- H3 Na1 (Cmcm): ML-r²SCAN mean electron mass 0.6 electron masses
- Al1 Br1 F4 O2 (Cc): ML-r2SCAN+rVV10 mean electron mass 5 electron masses
- Pr1 Rb1 Se2 (R$\bar{3}$m): ML-r2SCAN+rVV10 mean electron mass 0.5 electron masses
- Bi1 O6 Si1 V1 (P1): ML-r2SCAN+rVV10 mean electron mass 4 electron masses
- Cd24 Hg7 Ru1 Te32 (P$\bar{4}$3m): ML-r2SCAN+rVV10 mean electron mass 0.09 electron masses
- AlSeF (C2/m): ML-r²SCAN mean electron mass 0.4 electron masses
- La4MgCl2O6 (I222): ML-HSE06 with spin-orbit coupling where it matters, over all directions mean electron mass 1.1 electron masses
- H1 Na1 O9 Ru2 Si2 (P$\bar{1}$): ML-r²SCAN mean electron mass 4 electron masses
- B4P7H26 (P21/c): ML-r2SCAN+rVV10 mean electron mass 2.2 electron masses
- C$_5$H$_4$ZnN$_2$O$_5$ (P2$_1$/c): ML-r2SCAN+rVV10 mean electron mass 8 electron masses
- Al2 B2 Se7 Sr1 (C2): ML-r²SCAN mean electron mass 0.7 electron masses
- Cu2 Se2 Sr1 (Pnma): ML-r²SCAN mean electron mass 0.18 electron masses
- ordered Ga$_{0.875}$Al$_{0.125}$Sb (F$\bar{4}$3m): ML-r2SCAN+rVV10 mean electron mass 0.06 electron masses
- LiAl(PO4)F (P-1): ML-r²SCAN mean electron mass 0.5 electron masses
- O8 P2 Rb3 Sr1 (C2/m): ML-r²SCAN mean electron mass 5 electron masses
- RbBAs2Se3S3 (P21/m): ML-r²SCAN mean electron mass 1.4 electron masses
- Al2 As3 O12 Rb3 (Pna2$_1$): ML-r²SCAN mean electron mass 0.5 electron masses
- RbPaSb2 (R-3m): ML-r2SCAN+rVV10 mean electron mass 10 electron masses
- Hg1 La1 Li1 S3 (Pnma): ML-r²SCAN mean electron mass 0.6 electron masses
- NaFeP4O12 (P21): ML-r2SCAN+U mean electron mass 48 electron masses
- Ta4TiPt3Br3ClO16 (P21): ML-r²SCAN mean electron mass 1.3 electron masses
- Bi2 Cl7 Se2 (P4/n): ML-r2SCAN+U+rVV10 mean electron mass 11 electron masses
- BaTeF6 (P212121): ML-r²SCAN mean electron mass 3 electron masses
- La1 O3 Tb1 (Pnma): ML-r²SCAN mean electron mass 3 electron masses